Neural-network predictions (not simulated directly).

With ML-r2SCAN shifted to the HSE06 gap, we obtain for tetragonal Hf₂ZrTi₃Zn₆As₃N₉ (space group I4̄, #82) an efficiency of an ideal solar cell 0.5 μm thick by direct absorption of 15 %.

With ML-r2SCAN+U, we obtain for hexagonal Cs₃CoO₃ (space group P6₃/m, #176) an electron density of states mass of 9 m_e.

With ML-DFT-r2SCAN, we obtain for Zr2ZnC (space group R-3m) an interband ε2 (0.5 eV) of 33.

Calculations on hexagonal ordered Cs₀.₅Rb₂K₀.₅Sb (space group P6̄m2, #187) with ML-r2SCAN+rVV10 shifted to the HSE06 gap yield a birefringence at 589 nm of 0.3.